Surrogate-model predictions

Cd(0001)/rutile-structured GeO2(110) interface by estimated r²SCAN+rVV10 (remark: this method failed a lab check: a work of adhesion's change between two substrates) → work of separation 0.7 J/m^2
MoO2(010) (P21/c)/CuAu3(111) (Pm-3m) by estimated r²SCAN+rVV10 → work of separation 1 J/m^2
Mo2GaC(0001) (P63/mmc)/Nb3Ge(110) (Pm-3n) by estimated r²SCAN+rVV10 → work of separation 4.8 J/m^2
Os(0001)/NaF(001) interface by estimated r²SCAN+rVV10 (remark: this method failed a lab check: a work of adhesion's change between two substrates) → work of separation 0.5 J/m^2
HoTl(111) (Pm-3m)/Ti2GaN(0001) (P63/mmc) by estimated r²SCAN+rVV10 → work of separation 3 J/m^2
Y2BiO2(101) (I4/mmm)/PtTe2(0001) (P-3m1) by estimated r²SCAN+rVV10 → work of separation 0.7 J/m^2
Sb(0001)/VSi-terminated V3Si(001) interface by estimated r²SCAN+rVV10 (remark: this method has passed no lab check, and failed one on pairs that react) → work of separation 2.2 J/m^2
CrB4(001) (Pnnm)/Al(111) (Fm-3m) by estimated r²SCAN+rVV10 → work of separation 2.9 J/m^2
Pt3Sn(111)/LiGaO2(010) interface by estimated r²SCAN+rVV10 (remark: this method failed a lab check: a work of adhesion's change between two substrates) → work of separation 1.4 J/m^2
Pd3Sn(100) (Pm-3m)/Pt5Se4(001) (P21/c) by estimated r²SCAN+rVV10 → work of separation 2.1 J/m^2
Pd5B2(100) (C2/c)/Hf(0001) (P63/mmc) by estimated r²SCAN+rVV10 → work of separation 4.5 J/m^2
Fm-3m DyH2(111) on P42/ncm AuI(001) by estimated r²SCAN+rVV10 (remark: this method failed a lab check: work of separation) → work of separation 0.5 J/m^2
Fm-3m TbAs(100) on P212121 BaSiO3(001) by estimated r²SCAN+rVV10 (remark: this method failed a lab check: work of separation) → work of separation 0.6 J/m^2
Fm-3m DyH2(111) on Cmc21 K2S3(110) by estimated r²SCAN+rVV10 (remark: this method failed a lab check: work of separation) → work of separation 0.9 J/m^2
Os(0001) (P63/mmc)/Li3Sb(110) (Fm-3m) by estimated r²SCAN+rVV10 (remark: this method failed a lab check: work of separation) → work of separation 2.3 J/m^2
P4/mmm Ba2Nb5O9(001) on Cmcm NiB(010) by estimated r²SCAN+rVV10 → work of separation 1.9 J/m^2
NbGa3(112) (I4/mmm)/CaCd2P2(0001) (P-3m1) by estimated r²SCAN+rVV10 (remark: this method failed a lab check: work of separation) → work of separation 1.3 J/m^2
RbHoSe2(10-14) (R-3m)/RbErS2(10-14) (R-3m) by estimated r²SCAN+rVV10 → work of separation 0.9 J/m^2
R-3m AgScO2(01-12) on C2/m Y2Si2O7(110) by estimated r²SCAN+rVV10 → work of separation 1.3 J/m^2
Co(110) (Fm-3m)/YP(100) (Fm-3m) by estimated r²SCAN+rVV10 → work of separation 2.2 J/m^2
P63/mcm Zr5Ge3(10-10) on Fm-3m NaCl(110) by estimated r²SCAN+rVV10 (remark: this method failed a lab check: work of separation) → work of separation 0.9 J/m^2
YB4(100) (P4/mbm)/Dy2O2Te(102) (I4/mmm) by estimated r²SCAN+rVV10 (remark: this method failed a lab check: work of separation) → work of separation 1.9 J/m^2
Hf2Ge(101) (I4/mcm)/Pd7Se4(100) (P21212) by estimated r²SCAN+rVV10 → work of separation 3.3 J/m^2
Pm-3m TiRe(110) on Fm-3m Al(100) by estimated r²SCAN+rVV10 → work of separation 4.3 J/m^2
HfO2(111) (P21/c)/TaON(111) (P21/c) by estimated r²SCAN+rVV10 → work of separation 2.8 J/m^2
NbPd3(001) (I4/mmm)/TaN(10-10) (P-6m2) by estimated r²SCAN+rVV10 → work of separation 3.2 J/m^2
BaHCl(001) (P4/nmm)/KNdTe2(10-11) (R-3m) by estimated r²SCAN+rVV10 → work of separation 0.2 J/m^2
Cr3C(011) (Pnma)/Ir2Si(001) (Pnma) by estimated r²SCAN+rVV10 → work of separation 5 J/m^2
HfRu(110) (Pm-3m)/Na3OCl(100) (Pm-3m) by estimated r²SCAN+rVV10 (remark: this method failed a lab check: work of separation) → work of separation 1.6 J/m^2
SrRuO3(100) (Pnma)/PbTe(110) (Fm-3m) by estimated r²SCAN+rVV10 (remark: this method failed a lab check: work of separation) → work of separation 0.9 J/m^2
P4/nmm CuMnAs(100) on R-3m Ca2AsI(0001) by estimated r²SCAN+rVV10 (remark: this method failed a lab check: work of separation) → work of separation 0.5 J/m^2
P-31c Ti6O(0001) on P6/mmm TaB2(0001) by estimated r²SCAN+rVV10 → work of separation 7.9 J/m^2